Surrogate-model predictions (not calculations):

an ML model of a learned potential run on GeSiS glass (atomic ratio Ge:Si:S = 18:4:78) finished: ρ = 2.14 g/cm³
an ML model of a learned potential run on Si–Y–Mg–O–N glass (26 at.% Si, 8 at.% Y, 4.2 at.% Mg, 48.8 at.% O and 13 at.% N) finished: ρ = 3.19 g/cm³